Surrogate-model predictions

## Ta (110) covered by LaMg$_2$ (100)
ML-estimated r2SCAN+rVV10 results
W$_{sep}$: 2.6 J m⁻²

## 4H SiC(0001)A on P63/m Ba4Ta2O9(0001)
ML-estimated r2SCAN+rVV10 results
W$_{sep}$: 0.9 J m⁻²

## R-3c Ni3C(01-12) on Immm Na2PtO2(011)
ML-estimated r2SCAN+rVV10 results
remark: this method failed a lab check: work of separation
W$_{sep}$: 1.3 J m⁻²

## SrAgP (10$\bar{1}$0) covered by TbMg (100)
ML-estimated r2SCAN+rVV10 results
remark: this method failed a lab check: work of separation
W$_{sep}$: 1.7 J m⁻²

## monoclinic Ga$_2$O$_3$ (100) covered by Ni$_3$Se$_2$ (10$\bar{1}$1)
ML-estimated r2SCAN+rVV10 results
remark: this method failed a lab check: work of separation
W$_{sep}$: 0.6 J m⁻²

## SrHBr (001) covered by In (101)
ML-estimated r2SCAN+rVV10 results
remark: this method failed a lab check: work of separation
W$_{sep}$: 0.2 J m⁻²

## HfS$_2$ (0001) covered by LiZn (110)
ML-estimated r2SCAN+rVV10 results
remark: this method failed a lab check: work of separation
W$_{sep}$: 0.9 J m⁻²

## Mg$_2$NF (001) covered by Ni$_3$B (011)
ML-estimated r2SCAN+rVV10 results
remark: this method failed a lab check: work of separation
W$_{sep}$: 2.2 J m⁻²

## Ag (100) covered by LuS (100)
ML-estimated r2SCAN+rVV10 results
W$_{sep}$: 1.5 J m⁻²

## Fm-3m HoS(100) on I-4 ZnAl2Te4(100)
ML-estimated r2SCAN+rVV10 results
remark: this method failed a lab check: work of separation
W$_{sep}$: 0.5 J m⁻²

## NiAl(110) on Al-ended Ta2AlC(0001) (211 MAX structure)
ML-estimated r2SCAN+rVV10 results
remark: this method has passed no lab check, and failed one on pairs that react
W$_{sep}$: 3.1 J m⁻²

## ZrMo$_2$ (100) covered by TmTl (100)
ML-estimated r2SCAN+rVV10 results
W$_{sep}$: 3.5 J m⁻²